Estimated by a model fitted to DFT

With ML-estimated r²SCAN+rVV10, we obtain for cubic Mo3Ge(100) deposited on rhombohedral LiPb(10-11) a separation work of 2.43 J/m2. Calculations on tetragonal Nb3Si2(111) deposited on tetragonal MnIr(112) with ML-estimated r²SCAN+rVV10 yield a separation work of 4.01 J/m2. With ML-estimated r²SCAN+rVV10, we obtain for I-42d CuInTe2(001) on Fm-3m CaSe(100) a separation work of 0.3 J/m2. With ML-estimated r²SCAN+rVV10, we obtain for SiO2(001) [I-42d] deposited on monoclinic BiVO4(010) a separation work of 2.15 J/m2. Calculations on cubic Cs2GeF6(110) deposited on cubic LiI(110) with ML-estimated r²SCAN+rVV10 yield a separation work of 0.32 J/m2. Calculations on orthorhombic ScGe2(001) deposited on cubic Si(100) with ML-estimated r²SCAN+rVV10 (remark: this method failed a lab check: work of separation) yield a separation work of 1.86 J/m2. Calculations on Zr(0001) on TiSi-ended Ti5Si3(0001) (Mn5Si3 structure) with ML-estimated r²SCAN+rVV10 (remark: this method has passed no lab check, and failed one on pairs that react) yield an ideal work of separation (W_sep) of 3.6 J/m2. With ML-estimated r²SCAN+rVV10, we obtain for Fm-3m Cu(111) on I4/mmm Sm2O2Te(103) (remark: this method failed a lab check: work of separation) a separation work of 1.2 J/m2.